Estimates for ideal, clean interfaces

| Formula | Method | Remark | Work of separation (WoS) [J m-2] |
|---|---|---|---|
| P63/mmc ZrNi3(10-10) on I-42m Ag2BaGeS4(100) | surrogate r2SCAN+rVV10 | this method failed a lab check: work of separation | 2 |
| molybdenum dioxide (010) [P21/c] with a ThRh3(111) [Pm-3m] overlayer | surrogate r2SCAN+rVV10 | - | 2.5 |